| Formula | Space group | Case | Method | Remark | Result |
|---|---|---|---|---|---|
| PbF₂ (111) (fluorite type) covered by Ga (010) | - | - | ML-r2SCAN+rVV10 with HSE06 band edges | - | n-type barrier height 2.12 eV |
| a-Ge₀.₂₁Sb₀.₂₈Te₀.₀₇Se₀.₄₄ | - | - | ML-HSE | a learned potential made the glass | predicted energy gap excluding band tails 1.64 eV |
| GaN/a-Tm₀.₆Tb₀.₄O₁.₅ interface | - | - | ML-r2SCAN with hybrid band edges | a learned potential made the glass; this method failed a lab check; 4f levels left out | conduction band offset (barrier for electrons) 1.32 eV |
| monoclinic Sr₈Ir₄O₁₇ | Cm, No. 8 | - | ML-HSE | - | predicted band-gap energy 0.49 eV |
| orthorhombic W₃Rh₄Pt | Pmmm, No. 47 | - | ML-revTPSS | - | formation energy from the elements -0.19 eV per atom |
| Ba4As4Se11 | Pnnm | - | ML-r2SCAN+rVV10 | - | electron band mass 0.63 m₀ |
| Mg3Sn on amorphous ZrO2 | - | - | ML-r²SCAN | a learned potential made the glass; this method failed a lab check | effective metal work function 3.48 eV |
| cubic Ir₁₂Re₃Rh | Pm3̄m, No. 221 | - | ML-r²SCAN | - | rigidity modulus 227 GPa |
| La₁₀Si₈O₃ (101̄0) [P6/mmm] on NaLuS₂ (101̄4) [R3̄m] | - | - | ML-r2SCAN+rVV10 | this method failed a lab check | interface separation energy 0.89 J/m2 |
| orthorhombic Ti₃VGa₄(001) surface | Pmma, No. 51 | - | ML-r2SCAN+rVV10 | - | γ_surf 1.84 J/m2 |
| tetragonal C₈H₄N₂ | I4̄2m, No. 121 | - | ML-r2SCAN+rVV10 | - | electron band mass 3.2 m₀ |
| rhombohedral AcB₃O₆ | R3̄c, No. 167 | interstitial O | ML-r2SCAN with HSE06 band edges | further charges may be stable | (0/-) thermodynamic transition level above the valence band edge 2.05 eV |
| triclinic ZrTiSn₂O₈ | P1, No. 1 | - | ML-r2SCAN+rVV10 | - | bulk modulus K 203 GPa |
| YAs/AlN (101̄0) | - | - | ML-r²SCAN | - | γ_int 2.21 J/m2 |
| hexagonal CsHo₂Te₃(101̄3) surface | P6̄m2, No. 187 | - | ML-vdW-DF-cx | - | γ_surf 0.43 J/m2 |
| Cs2HgZrTe4 | I-42m | - | ML-r2SCAN+rVV10, quasi-harmonic to first order | - | r²SCAN orientation-averaged coefficient of linear thermal expansion at 300 K 20.6 ×10⁻⁶ K⁻¹ |